Within ML-r2SCAN, a-Al$_2$O$_3$-SiO$_2$-Y$_2$O$_3$ (molar ratio 45.5:50.7:3.7) (remark: a learned potential made the glass) is found to have a formation energy of -3.08 eV/atom.
Na$_2$HgS$_2$ (space group Pbca) was studied in ML-r2SCANh, where its static dielectric constant equals 7.2.